These calculated values have been blurred a little, so none is exact

corundum Al2O3 (space group R-3c, #167), vacancy-assisted diffusion of substitutional fluorine on oxygen sites, charge state +3 by approximate HSE (remark: The guest and the vacancy have formal charges of one sign, so they may repel, and be kept together only by the definition) -> migration barrier (in all three dimensions) 1.41 eV
sinoite (Si2N2O), hydrogen at an interstitial site adjacent to hydrogen at an interstitial site (H_i–H_i) by approximate HSE (remark: the host may rearrange around H_i–H_i(-2)) -> binding energy (positive if they attract) (Fermi level at the conduction band's bottom) -0.03 eV
HfZrO4 (space group Pc), Al on Zr's site next to Ta on Hf's site, an ordered alloy by approximate HSE -> binding energy (positive if they attract) (Al_Zr(-1) + Ta_Hf(0) → Al_Zr–Ta_Hf(-1)) 0.07 eV
monoclinic ZrO2 (space group P21/c), In on Zr's site by approximate HSE (remark: the host may rearrange around In_Zr(+1)) -> transition level above valence band (+1/0) 0.39 eV
cuprite Cu2O (space group Pn-3m, #224), interstitial carbon (C_i) diffusion, charge state 0 by approximate r²SCAN (remark: In r2SCAN the search met a form with two or more host atoms on other elements' sites, 1.3 eV under the path's top) -> migration barrier (in all three dimensions) 1.35 eV
tetragonal HfSiO4 (space group I41/amd, #141), oxygen-site fluorine adjacent to hafnium-site lanthanum (F_O–La_Hf) by approximate HSE -> binding energy (positive if they attract) (F_O(+1) + La_Hf(0) → F_O–La_Hf(+1)) 0.55 eV
bixbyite In2O3 (space group Ia-3, #206), indium-site germanium adjacent to indium-site germanium (Ge_In–Ge_In) by approximate HSE -> binding energy (positive if they attract) (Ge_In(+1) + Ge_In(+1) → Ge_In–Ge_In(+2)) -0.19 eV
alpha-quartz GeO2 (space group P3121), N on O's site next to P on Ge's site by approximate HSE (remark: the host may rearrange around P_Ge(-1)) -> binding energy (positive if they attract) (Fermi level at the conduction band's bottom) 1.29 eV